{"formula": "amorphous lanthanum aluminum oxide (La0.7Al0.3O1.5)", "xc": "ML-r2SCAN+rVV10", "remark": "a learned potential made the glass", "per-atom formation energy [eV per atom]": -3.6}
{"formula": "a-TiAlON (29.6 at.% Ti, 8.9 at.% Al, 39.4 at.% O and 22.1 at.% N)", "xc": "ML-r2SCAN+rVV10", "remark": "a learned potential made the glass", "per-atom formation energy [eV per atom]": -2.6}